ML estimates for possibly hypothetical materials (not simulated directly).

HfTiAs (I4/mmm) by ML-r2SCAN+rVV10 → E_form -1.04 eV/atom
PdB (Fm-3m) by ML-r²SCAN → E_form 0.13 eV/atom
C32H37BrO5 (P1) by ML-r2SCAN+rVV10 → E_form -0.16 eV/atom
CoBiPtO₅ (P1̄) by ML-r2SCAN+U → E_form -1.05 eV/atom
V₆Fe₂Ni₆Ir₅Rh₅ (F4̄3m) by ML-r²SCAN → E_form -0.34 eV/atom
Tl2(SeH)Cl (P222) by ML-r2SCAN+rVV10 → E_form -0.57 eV/atom
HfNbGaC (P3̄m1) by ML-r²SCAN → E_form -0.72 eV/atom
MnAlLaO₅ (P1̄) by ML-r2SCAN+U → E_form -3.00 eV/atom
Ti3NiAl3Si2 (P-62m) by ML-r²SCAN → E_form -0.60 eV/atom
SiPd₃Zn₄ (Pmma) by ML-r²SCAN → E_form -0.42 eV/atom
Al₃Ge₂Sn₃ (R3m) by ML-r²SCAN → E_form 0.04 eV/atom
CuAuS3 (C2/c) by ML-optB86b-vdW → E_form 0.01 eV/atom
Mg₆Ag₃Ga (P2₁/m) by ML-r²SCAN → E_form -0.13 eV/atom
NdPt2Al2 (P4/nmm) by ML-r²SCAN → E_form -1.20 eV/atom
TlPbScBr6 (P-31c) by ML-r2SCAN+U → E_form -1.42 eV/atom
RbReO₄ (P2₁/c) by ML-r2SCAN+rVV10 → E_form -2.03 eV/atom